a-Te₃₃.₁Al₁O₆₁.₉N₄ was studied in an ML model of a learned potential, where its ρ equals 4.7 g/cm3.

amorphous As67Al33 oxide was studied in an ML model of a learned potential, where its ρ equals 3.3 g/cm3.

a-Si₃₂.₂Sc₁.₃O₆₆.₄ was studied in an ML model of a learned potential, where its ρ equals 2.2 g/cm3.

Within an ML model of a learned potential, a-Si₂₁.₃Ta₉.₂Sc₆.₂O₄₀.₅N₂₂.₈ is found to have a ρ of 4.4 g/cm3.

a-Si₃₀.₉Sc₅.₉O₄₈.₇N₁₄.₆ was studied in an ML model of a learned potential, where its ρ equals 2.6 g/cm3.

amorphous As61La26Ti13 oxynitride with 24% N was studied in an ML model of a learned potential, where its ρ equals 4.8 g/cm3.

Within an ML model of a learned potential, amorphous silicon-tellurium (28 at.% Si and 72 at.% Te) is found to have a ρ of 4.4 g/cm3.

Within an ML model of a learned potential, a-Si₁₅.₄Al₉.₄Ta₈.₇O₆₆.₆ is found to have a ρ of 3.6 g/cm3.

Within an ML model of a learned potential, glassy silicon aluminum tantalum oxide (Al/(Si+Al+Ta) = 0.16, Ta/(Si+Al+Ta) = 0.1) is found to have a ρ of 2.7 g/cm3.

amorphous Si70Sc19Al11 oxynitride with 26% N was studied in an ML model of a learned potential, where its ρ equals 2.8 g/cm3.

Within an ML model of a learned potential, amorphous As62Y38 oxynitride with 29% N is found to have a ρ of 4.7 g/cm3.

amorphous arsenic-antimony-tellurium (9 at.% As, 14 at.% Sb and 77 at.% Te) was studied in an ML model of a learned potential, where its ρ equals 5.9 g/cm3.

a-Al₃₄Mg₇.₅O₅₈.₅ was studied in an ML model of a learned potential, where its ρ equals 2.9 g/cm3.

Within an ML model of a learned potential, amorphous Y50Si38Al12 oxide is found to have a ρ of 3.9 g/cm3.

Within an ML model of a learned potential, amorphous Sb89Mg11 oxide is found to have a ρ of 4.3 g/cm3.

amorphous Si90Sr10 oxynitride with 9% N was studied in an ML model of a learned potential, where its ρ equals 2.5 g/cm3.

amorphous Si54Al38La8 oxide was studied in an ML model of a learned potential, where its ρ equals 2.8 g/cm3.

amorphous Si72Ta28 oxide was studied in an ML model of a learned potential, where its ρ equals 3.5 g/cm3.

a-Si₁₇.₅Ti₁₇.₅Sc₃O₃₇.₂N₂₄.₈ was studied in an ML model of a learned potential, where its ρ equals 3.5 g/cm3.

a-Si₂₄.₉Y₄.₉Sc₂.₈La₂.₅O₆₅ was studied in an ML model of a learned potential, where its ρ equals 3.0 g/cm3.

Within an ML model of a learned potential, amorphous Si55Al40Y5 oxide is found to have a ρ of 2.5 g/cm3.

Within an ML model of a learned potential, a-Si₃₁.₄Y₂.₄O₆₆.₃ is found to have a ρ of 2.3 g/cm3.

amorphous germanium-selenium (56 at.% Ge and 44 at.% Se) was studied in an ML model of a learned potential, where its ρ equals 4.7 g/cm3.

Within an ML model of a learned potential, amorphous germanium-tellurium-selenium-sulfur (24 at.% Ge, 6 at.% Te, 26 at.% Se and 44 at.% S) is found to have a ρ of 3.1 g/cm3.

Within an ML model of a learned potential, amorphous gallium-arsenic-selenium (6 at.% Ga, 49 at.% As and 45 at.% Se) is found to have a ρ of 4.4 g/cm3.

a-Al₁₉.₁Si₁₅.₈Sc₆.₆O₃₅.₁N₂₃.₄ was studied in an ML model of a learned potential, where its ρ equals 3.0 g/cm3.

Within an ML model of a learned potential, glassy silicon tantalum yttrium oxide (Ta/(Si+Ta+Y) = 0.12, Y/(Si+Ta+Y) = 0.05) is found to have a ρ of 2.9 g/cm3.

amorphous As46Se46Te8 was studied in an ML model of a learned potential, where its ρ equals 4.4 g/cm3.

Within an ML model of a learned potential, amorphous Ge42Sr32La26 oxynitride with 28% N is found to have a ρ of 4.8 g/cm3.

Within an ML model of a learned potential, a-Si₂₄.₄Al₁₅.₆O₃₆N₂₄ is found to have a ρ of 2.8 g/cm3.

Within an ML model of a learned potential, amorphous germanium-silicon-selenium-sulfur (25 at.% Ge, 17 at.% Si, 9 at.% Se and 49 at.% S) is found to have a ρ of 2.7 g/cm3.

Within an ML model of a learned potential, amorphous As16Ge13Si6Se65 is found to have a ρ of 3.9 g/cm3.